According to ML-r2SCAN+rVV10 with HSE06 band edges, cubic Cs₂TeBr₆(111) on a cubic BP(111)B substrate has a band offset VBM(Cs₂TeBr₆) − VBM(BP) of -0.9 eV.
At the ML-r2SCAN+rVV10 with HSE06 band edges level, P-4m2 InGaAs2(100) [zincblende (110)] on I-42d CuAlSe2(101) shows a band offset VBM(InGaAs₂) − VBM(CuAlSe₂) of 0.6 eV.
According to ML-r2SCAN+rVV10 with HSE06 band edges, SnSe(010) [Cmcm] on a cubic BaSnO₃(110) substrate, coincidence cell 2 has a band offset VBM(SnSe) − VBM(BaSnO₃) of 3.0 eV.
According to ML-r2SCAN+rVV10 with HSE06 band edges, trigonal CaMg₂Bi₂(0001) on a tetragonal AgAlS₂(101) substrate has a band offset VBM(CaMg₂Bi₂) − VBM(AgAlS₂) of 2.2 eV.
According to ML-r2SCAN+rVV10 with HSE06 band edges, cubic RbAu(100) on an orthorhombic Li₃PO₄(101) substrate has a band offset VBM(RbAu) − VBM(Li₃PO₄) of 3.7 eV.
According to ML-r2SCAN+rVV10 with HSE06 band edges, Pm-3m KMgF3(110) on R3m WS2(0001) has a band offset VBM(KMgF₃) − VBM(WS₂) of -5.1 eV.
According to ML-r2SCAN+rVV10 with HSE06 band edges, cubic AlP(111)B on a tetragonal CuAlTe₂(103) substrate has a band offset VBM(AlP) − VBM(CuAlTe₂) of -1.0 eV.
At the ML-r2SCAN+rVV10 with HSE06 band edges level, Pnma YCuS2(100) on P-4m2 AlGaP2(001) [zincblende (100)] shows a band offset VBM(YCuS₂) − VBM(AlGaP₂) of -0.7 eV.
At the ML-r2SCAN+rVV10 with HSE06 band edges level, orthorhombic Cs₂S(001) on a trigonal SnS₂(0001) substrate shows a band offset VBM(Cs₂S) − VBM(SnS₂) of 1.7 eV.
According to ML-r2SCAN+rVV10 with HSE06 band edges, cubic Si(110) on a cubic SrTe(100) substrate has a band offset VBM(Si) − VBM(SrTe) of 0.8 eV.
According to ML-r2SCAN+rVV10 with HSE06 band edges, Fm-3m CaO(100) on Pnma Sr3SiO(100) has a band offset VBM(CaO) − VBM(Sr₃SiO) of -3.9 eV.
At the ML-r2SCAN+rVV10 with HSE06 band edges level, orthorhombic MgSiN₂(010) on a cubic HfO₂(111) substrate shows a band offset VBM(MgSiN₂) − VBM(HfO₂) of 1.0 eV.
At the ML-r2SCAN+rVV10 with HSE06 band edges level, cubic Na₂O(111) on a tetragonal CdGeAs₂(101) substrate shows a band offset VBM(Na₂O) − VBM(CdGeAs₂) of -1.2 eV.
According to ML-r2SCAN+rVV10 with HSE06 band edges, hexagonal BeO(0001)A on a cubic PbS(100) substrate, coincidence cell 2 has a band offset VBM(BeO) − VBM(PbS) of -3.9 eV.
At the ML-r2SCAN+rVV10 with HSE06 band edges level, cubic NaCl(100) on a trigonal AgScSe₂(101̄2) substrate shows a band offset VBM(NaCl) − VBM(AgScSe₂) of -3.6 eV.
According to ML-r2SCAN+rVV10 with HSE06 band edges, F-43m ZrCoBi(100) on P212121 Rb2S5(001) has a band offset VBM(ZrCoBi) − VBM(Rb₂S₅) of 0.8 eV.
At the ML-r2SCAN+rVV10 with HSE06 band edges level, F-43m NbFeSb(110) on P21/m ZrS3(001) shows a band offset VBM(NbFeSb) − VBM(ZrS₃) of 1.0 eV.
According to ML-r2SCAN+rVV10 with HSE06 band edges, P4/n SrBr2(100) on P63/mmc MoTe2(0001), fit 2 has a band offset VBM(SrBr₂) − VBM(MoTe₂) of -2.0 eV.
According to ML-r2SCAN+rVV10 with HSE06 band edges, P-3m1 SnS2(0001) on P3121 GaPO4(0001) has a band offset VBM(SnS₂) − VBM(GaPO₄) of 0.9 eV.
At the ML-r2SCAN+rVV10 with HSE06 band edges level, Fm-3m LiF(100) on P-421m BaSe3(100) shows a band offset VBM(LiF) − VBM(BaSe₃) of -4.2 eV.
At the ML-r2SCAN+rVV10 with HSE06 band edges level, cubic K₂PdCl₆(100) on a tetragonal Ga₂Te₅(121) substrate, coincidence cell 2 shows a band offset VBM(K₂PdCl₆) − VBM(Ga₂Te₅) of -1.8 eV.
According to ML-r2SCAN+rVV10 with HSE06 band edges, tetragonal CuAlTe₂(110) on a hexagonal CdSe(101̄0) substrate has a band offset VBM(CuAlTe₂) − VBM(CdSe) of 0.9 eV.
According to ML-r2SCAN+rVV10 with HSE06 band edges, orthorhombic RbO(011) on a cubic C(110) substrate has a band offset VBM(RbO) − VBM(C) of 1.2 eV.
At the ML-r2SCAN+rVV10 with HSE06 band edges level, cubic CdTe(100) on an orthorhombic BeSiN₂(010) substrate shows a band offset VBM(CdTe) − VBM(BeSiN₂) of 2.0 eV.
At the ML-r2SCAN+rVV10 with HSE06 band edges level, P21/m HfSe3(001) on C2/m Ga2O3(100), fit 2 shows a band offset VBM(HfSe₃) − VBM(Ga₂O₃) of 2.1 eV.
According to ML-r2SCAN+rVV10 with HSE06 band edges, tetragonal Ba₂CaWO₆(001) on an orthorhombic PdSe₂(001) substrate has a band offset VBM(Ba₂CaWO₆) − VBM(PdSe₂) of -1.8 eV.
At the ML-r2SCAN+rVV10 with HSE06 band edges level, Fm-3m LaP(100) on P-3m1 Er2O2Se(0001), fit 3 (remark: 4f levels left out) shows a band offset VBM(LaP) − VBM(Er₂O₂Se) of 1.0 eV.
According to ML-r2SCAN+rVV10 with HSE06 band edges, I41/amd HfSiO4(101) on Pm-3m KZnF3(110) has a band offset VBM(HfSiO₄) − VBM(KZnF₃) of 1.0 eV.
According to ML-r2SCAN+rVV10 with HSE06 band edges, tetragonal PbTiO₃(100) on a tetragonal ZrO₂(001) substrate, coincidence cell 2 has a band offset VBM(PbTiO₃) − VBM(ZrO₂) of 2.0 eV.
According to ML-r2SCAN+rVV10 with HSE06 band edges, P63/mmc GaS(0001) on P63mc AlN(0001)A has a band offset VBM(GaS) − VBM(AlN) of 1.9 eV.
According to ML-r2SCAN+rVV10 with HSE06 band edges, SnSe(010) [Cmcm] on a monoclinic Ba₂Bi₂O₅(101̄) substrate has a band offset VBM(SnSe) − VBM(Ba₂Bi₂O₅) of 1.9 eV.
According to ML-r2SCAN+rVV10 with HSE06 band edges, orthorhombic Au₂O₃(100) on a hexagonal BeO(0001)B substrate, coincidence cell 2 has a band offset VBM(Au₂O₃) − VBM(BeO) of 1.3 eV.